{"formula": "RbSi2O3(AsO4)", "sg": "P42/m", "xc": "ML-r2SCAN meta-GGA", "remark": "without LO-TO splitting", "highest phonon wavenumber at q = 0 (without LO–TO splitting) [1/cm]": 1158}
{"formula": "BaTe2PtS2", "sg": "Imm2", "xc": "ML-r2SCAN and r2SCAN+rVV10", "optical permittivity ε_opt": 9.7}
{"formula": "amorphous Mg70Ca30", "xc": "ML-r2SCAN meta-GGA", "remark": "a learned potential made the glass", "mass density (ρ) [g/cm3]": 2.05}
{"formula": "Si(110)–Sc5Si3 interface, with Hf segregated at the interface", "xc": "ML-r2SCAN meta-GGA", "γ_int [J/m²]": 0.29}
{"formula": "Ti3Mo3CNO", "sg": "Cmmm", "case": "(0 0 1) face", "xc": "ML-r2SCAN meta-GGA", "surface energy σ [J/m²]": 1.84}
{"formula": "a-Al0.9Y0.1S0.91N0.39/GaN interface", "xc": "ML-r2SCAN with hybrid band edges", "remark": "a learned potential made the glass; this method failed a lab check", "electron barrier height [eV]": 1.61}
{"formula": "Sr2Hf3O8", "sg": "C2/m", "xc": "ML-HSE06 hybrid DFT", "optical permittivity ε_opt": 3.37}
{"formula": "Ag2HgSnTe3S", "sg": "Cm", "case": "F_S", "xc": "ML-HSE06 hybrid DFT", "remark": "further charges may be stable", "ε(1+/0) − Ev [eV]": 0.53}
{"formula": "Tl2GaAlO4", "sg": "P-3m1", "xc": "ML-r2SCAN meta-GGA", "isotropic average of the lattice thermal conductivity tensor at room temperature without isotopic disorder (phonon Boltzmann equation, r2SCAN meta-GGA) [W m-1 K-1]": 6.3}
{"formula": "glassy Ni79Co13Si8", "xc": "ML-r2SCAN meta-GGA", "remark": "a learned potential made the glass; the modulus is about 15% above a fully relaxed glass's", "Young's modulus (Y) [GPa]": 132}
{"formula": "amorphous Ge52S11Se37", "xc": "ML-r2SCAN+D3", "remark": "a learned potential made the glass", "estimated gap without tail states [eV]": 1.44}
{"formula": "C13H14N6O2", "sg": "P-1", "xc": "ML-r2SCAN+rVV10", "hole effective mass mh* [m0]": 9.0}
{"formula": "LaAl0.5Y0.5O3/Ba0.5Ca0.5Zr0.25Hf0.75O3 on LaScO3(001)", "xc": "an ML model of a dielectric-dependent hybrid with spin–orbit coupling", "remark": "this method failed a lab check", "CBO (Ba0.5Ca0.5Zr0.25Hf0.75O3 − LaAl0.5Y0.5O3) [eV]": -1.30}
{"formula": "a-Mg0.7Ge0.3O0.95N0.24/InAlAs2 interface", "xc": "ML-r2SCAN with hybrid band edges", "remark": "a learned potential made the glass; this method failed a lab check", "electron barrier height [eV]": 0.84}
{"formula": "K3CoH5", "sg": "P4/mbm", "case": "V_H", "xc": "ML-r2SCAN with HSE06 band edges", "remark": "further charges may be stable", "ε(1+/0) − Ev [eV]": 1.74}
{"formula": "V3CoPt2", "sg": "P4/mmm", "xc": "ML-r2SCAN meta-GGA", "shear modulus μ [GPa]": 113}
{"formula": "largely disordered Cu3Be gate electrode on a-Al2O3, with 4.5 O/nm² at the interface", "xc": "ML-r2SCAN meta-GGA", "remark": "a learned potential made the glass; this method failed a lab check", "effective work function [eV]": 4.92}
{"formula": "monolayer ZrNCl on ZrTe2", "xc": "ML-r2SCAN+rVV10", "unrelaxed work of separation W_sep [J/m²]": 0.21}
{"formula": "LuSb24As7S48", "sg": "Cm", "case": "(1 0 0) face", "xc": "ML-r2SCAN+rVV10", "IP [eV]": 5.66}
{"formula": "VPt", "sg": "Pm-3m", "case": "(2 1 0) face", "xc": "ML-r2SCAN meta-GGA", "WF [eV]": 4.38}
{"formula": "Pd alloyed with O (T = 450 K)", "xc": "ML-r2SCAN meta-GGA", "free energy change per solute atom on segregation from the bulk to grain boundaries [eV]": -0.60}
{"formula": "Nb(110) on top of V-terminated cubic perovskite-type SrVO3(001)", "xc": "ML-r2SCAN+rVV10", "remark": "this method failed a lab check", "separation work [J/m²]": 3.62}
{"formula": "ZrPtIn", "sg": "P-62m", "case": "(11-21) surface", "xc": "ML-r2SCAN meta-GGA", "DFT-r2SCAN CH3 adsorption energy [eV]": 0.04}
{"formula": "YMg8Cu4", "sg": "I4/mmm", "case": "(0 0 1) face", "xc": "ML-r2SCAN meta-GGA", "WF [eV]": 3.54}